Formula  Theory  Remark  Interfacial work of separation [J/m²]
Fd-3m TiW(111) [bcc (111)] on R-3m GaGeTe(0001)  ML-r2SCAN+rVV10  this method failed a lab check  2.0
P-3m1 HfSe2(0001) on P63mc CdSe(11-20), fit 4  ML-r2SCAN+rVV10  this method failed a lab check  0.2
NbIr3 (111) with a LaNi2 (111) overlayer  ML-r2SCAN+rVV10  this method failed a lab check  3.6
Ta2AlC (0001) with a MgAl2Se4 (0001) overlayer  ML-r2SCAN+rVV10  this method failed a lab check  1.3
Fm-3m RbBr(110) on P-4m2 AlInP2(100) [zincblende (110)]  ML-r2SCAN+rVV10  this method failed a lab check  0.4
FeSe2 (001) with a TiS3 (001) overlayer  ML-r2SCAN+rVV10  this method failed a lab check  0.4
Cu2SnS3 (010) with a Cs (110) overlayer  ML-r2SCAN+rVV10  this method failed a lab check  1.2
Pnma NaMgF3(010) on R-3m SrCN2(11-20)  ML-r2SCAN+rVV10  this method failed a lab check  0.9
CoAsS (010) with a ScPO4 (110) overlayer  ML-r2SCAN+rVV10  this method failed a lab check  0.5
I4/mcm TlInSe2(211) on F-43m ErNiSb(110), fit 2  ML-r2SCAN+rVV10  this method failed a lab check  1.3
RbTmS2 (10-14) with a Ti5Si3 (0001) overlayer  ML-r2SCAN+rVV10  this method failed a lab check  1.3
NdScO3 (100) with a PbTe (100) overlayer  ML-r2SCAN+rVV10  this method failed a lab check  0.6